Surrogate-model predictions

Within estimated HSE06 hybrid DFT, the iodine-niobium pair (IN–NbB) in h-BN in P63/mmc, #194 (remark: shallow levels aren't counted) is found to have a (+1/0) charge transition level below the CBM of 1.74 eV.
Within ML-estimated HSE06 hybrid DFT, a defect pair of substitutional aluminum on the cerium site and substitutional manganese on the cerium site in ceria (ceric oxide) is found to have an E_bind for Al_Ce′ + Mn_Ce′ → (Al_Ce-Mn_Ce)′′ (positive = bound) of 0.3 eV.
Gold interstitial migration in diamond-cubic C (net charge 0) was studied in ML-estimated r2SCAN meta-GGA, where its migration barrier equals 4.65 eV.
Manganese interstitial migration in tetragonal ZrO2 (net charge 0) was studied in ML-r2SCAN meta-GGA, where its migration barrier equals 1.6 eV.
N on O's site next to interstitial Fe in MgO in Fm-3m was studied in estimated HSE06 hybrid DFT (remark: shallow levels aren't counted), where its (+3/+2) charge transition level above the VBM equals 0.67 eV.
Within estimated HSE06 hybrid DFT, the carbon-phosphorus pair (CAl–PO) in sapphire (Al2O3) is found to have an E_bind for C_Al′ + P_O′ → (C_Al-P_O)′′ (positive = bound) of 2.88 eV.
Within ML-predicted HSE06 hybrid DFT, C on S's site next to interstitial F in 2H-WS2 in P63/mmc is found to have an E_bind for EF at the CBM (positive = bound) of -0.28 eV.
Within ML-estimated HSE06 hybrid DFT, the indium-manganese pair (InHf–MnHf) in monoclinic HfO2 in P21/c, #14 (remark: shallow levels aren't counted) is found to have a (+2/+1) charge transition level above the VBM of 0.24 eV.
The hafnium-manganese pair (HfSi–MnSi) in beta-Si3N4 in P63/m, #176 was studied in ML-predicted HSE06 hybrid DFT, where its E_bind for Hf_Si^{×} + Mn_Si′ → (Hf_Si-Mn_Si)′ (positive = bound) equals 0.35 eV.
Diffusion of the B_Ni-v_Ni complex in Ni was studied in ML-r2SCAN meta-GGA, where its migration barrier equals 1.08 eV.
The magnesium-scandium pair (MgSn–ScSn) in cassiterite (SnO2) was studied in estimated HSE06 hybrid DFT, where its E_bind for Mg_Sn^{×} + Sc_Sn′ → (Mg_Sn-Sc_Sn)′ (positive = bound) equals 0.85 eV.
C on Be's site next to Ge on Be's site in wurtzite BeO in P63mc was studied in ML-estimated HSE06 hybrid DFT, where its E_bind for C_Be′′ + Ge_Be′′ → (C_Be-Ge_Be)′′′′ (positive = bound) equals 2.03 eV.
Mo on Ge's site next to W on Ge's site in rutile GeO2 in P42/mnm was studied in ML-predicted HSE06 hybrid DFT, where its E_bind for Mo_Ge^{•} + W_Ge^{••} → (Mo_Ge-W_Ge)^{•••} (positive = bound) equals -0.53 eV.
Within ML-predicted r2SCAN meta-GGA, palladium interstitial migration in rhombohedral TaLiO3 (net charge 0) is found to have a migration barrier of 0.77 eV.
The barium-oxygen pair (Ba_Si–O_i) in Si was studied in ML-predicted HSE06 hybrid DFT, where its E_bind for EF at midgap (positive = bound) equals 1.1 eV.
Within ML-predicted HSE06 hybrid DFT, the chlorine-platinum pair (ClC–PtC) in 4H-SiC in P63mc, #186 is found to have an E_bind for EF at midgap (positive = bound) of 0.9 eV.
The sodium-cobalt pair (Na_Zn–Co_i) in zinc-blende ZnS in F-43m, #216 was studied in ML-estimated HSE06 hybrid DFT, where its E_bind for Na_Zn′ + Co_i^{••} → (Na_Zn-Co_i)^{•} (positive = bound) equals 1.19 eV.
Within surrogate r2SCAN meta-GGA, diffusion of the S_Te-v_Te complex in ZnTe (doubly positive) is found to have a migration barrier of 1.46 eV.
The gallium-germanium pair (GaHf–GeHf) in monoclinic ZrHfO4 in Pc, #7 (an ordered alloy) was studied in ML-predicted HSE06 hybrid DFT, where its E_bind for Ga_Hf′ + Ge_Hf^{×} → (Ga_Hf-Ge_Hf)′ (positive = bound) equals 0.32 eV.
Within ML-estimated HSE06 hybrid DFT, Ba on In's site next to interstitial vanadium (V, which isn't a vacancy) in bixbyite In2O3 in Ia-3 is found to have an E_bind for EF at midgap (positive = bound) of 1.47 eV.
Within surrogate HSE06 hybrid DFT, the sodium-yttrium pair (NaAl–YAl) in AlN is found to have an E_bind for Na_Al^{•} + Y_Al^{•} → (Na_Al-Y_Al)^{••} (positive = bound) of 0.17 eV.
Within ML-estimated HSE06 hybrid DFT, the bromine-hafnium pair (BrGe–HfGe) in Ge is found to have an E_bind for neutral pair from neutral constituents (positive = bound) of 0.9 eV.
Within ML-predicted HSE06 hybrid DFT, the gallium-iron pair (Ga_Si–Fe_i) in zinc-blende SiGe in F-43m, #216 (an ordered alloy) is found to have an E_bind for Ga_Si′ + Fe_i^{•} → (Ga_Si-Fe_i)^{×} (positive = bound) of 0.41 eV.
Within ML-HSE06 hybrid DFT, diffusion of the As_O-v_O complex in ZnO (singly negative) is found to have a migration barrier of 3.05 eV.